These calculated values have been blurred a little, so none is exact

approximate HSE06 run on Hf0.5Zr0.5O2 in hafnia's polar orthorhombic form, with Hf and Zr in alternate (001) planes, lanthanum on the zirconium site next to a W_Hf substitution (remark: some electrons of La_Zr–W_Hf(-5) may be the host's own; La_Zr–W_Hf(-5) may not be converged; La_Zr–W_Hf(-7) may not be converged; some electrons of La_Zr–W_Hf(-7) may be the host's own; the host may rearrange around La_Zr–W_Hf(-7)) finished: -5/-7 thermodynamic level below the CBM = 0.11 eV
approximate HSE06 run on polar orthorhombic HfO2, C occupying one O site directly beside the N_O substitutional defect finished: energy of the +1/0 transition below the conduction band bottom = 2.6 eV
approximate HSE06 run on A-La2O3, Al on La's site next to Sr on La's site (remark: the host may rearrange around Al_La–Sr_La(+1)) finished: depth of the +1/0 level below the CBM = 5.43 eV
approximate HSE06 run on zinc-blende GaAs, Cu on Ga's site next to Ga on As's site (remark: Cu_Ga–Ga_As can rearrange into a lower defect) finished: depth of the 0/-1 level below the CBM = 0.88 eV
approximate HSE06 run on wurtzite GaN, vacant N site beside Mn substituting for Ga finished: +1/0 thermodynamic level below the CBM = 2.12 eV
approximate HSE06 run on monoclinic ZrO2, F on the O sublattice and substitutional N on the O site on neighbouring sites finished: +3/0 transition level relative to the CBM (downward) = 2.91 eV
approximate HSE06 run on h-BN (P63/mmc), Be on B's site next to Be on B's site finished: energy of the 0/-1 transition below the conduction band bottom = 4.47 eV
approximate HSE06 run on quartz-type GeO2, F at a site normally held by O with F substituting for O as its nearest neighbour finished: depth of the 0/-2 level below the CBM = -0.33 eV